an IrNi gate electrode on a-Al2O3, with 4.5 interfacial O atoms per nm² was studied in ML-r²SCAN (remark: a learned potential made the glass), where its work per unit area to separate the interface without relaxation equals 1.8 J/m².
MgTi2Cd28SiSe35 (P1) was studied in ML-r²SCAN+rVV10, where its valence-band hole effective mass equals 2.0 mₑ.
Within ML-r²SCAN, a neutral Be vacancy in Mo2Be3Si (P4332) (Be-rich) is found to have a formation enthalpy of 1.4 eV.
Within ML-r²SCAN+rVV10, LaInSe3 (C2/m) is found to have a modulus of rigidity of 21 GPa.
Within ML-r²SCAN, Li7CN2 (P2_1) is found to have a modulus of rigidity of 15 GPa.
Within ML-r²SCAN+D3, amorphous Ge6As26Sb20Te34Se14 (at.%) (remark: a learned potential made the glass) is found to have an estimated energy gap excluding band tails of 1.1 eV.
the BaSnO3–KNb0.25Ta0.75O3 heterointerface, strained to PrScO3 (001) was studied in an ML model of a dielectric-dependent hybrid + spin-orbit coupling (remark: this method failed a lab check), where its Ec(KTa0.75Nb0.25O3) - Ec(BaSnO3) equals 0.3 eV.
the (110) Ba2ZrS4 surface (I4/mmm) was studied in ML-r²SCAN+rVV10, where its γ_surf equals 0.6 J/m².
Within ML-r²SCAN, amorphous Ga0.63Al0.28Sr0.09O0.79N0.44 (remark: a learned potential made the glass) is found to have a ΔEf of -1.9 eV/atom.
CePuSbI2 (P3m1) was studied in ML-r²SCAN+rVV10, where its estimated bandgap energy equals 0.0 eV.
CaTiO3 (001) covered by Co (0001) was studied in ML-r²SCAN+rVV10 with HSE06 band edges, where its n-SBH equals 0.2 eV.
Na2Ge2O5 (P2_1/c) was studied in ML-HSE, where its optical permittivity ε_opt equals 2.6.
Within ML-HSE, Cs2NaZnF6 (Fm-3m) is found to have an estimated bandgap energy of 0.0 eV.
Within ML-HSE06 + spin-orbit coupling, the Ga0.25In0.75As–In0.375Al0.1875Ga0.4375As0.6875P0.3125 heterointerface, strained to GaAs (001) (remark: this method failed a lab check) is found to have an Ev(In0.75Ga0.25As) - Ev(In0.375Al0.1875Ga0.4375As0.6875P0.3125) of 0.4 eV.
Ag2SO4 (001) [Fddd] deposited on SiO2 (01-11) [P3_221] was studied in ML-r²SCAN+rVV10 (remark: this method failed a lab check), where its W_sep equals 1.5 J/m².
A neutral oxygen vacancy (V_O) in Lu2Ti2O7 (Fd-3m) (O-rich) was studied in ML-r²SCAN, where its formation enthalpy equals 5.3 eV.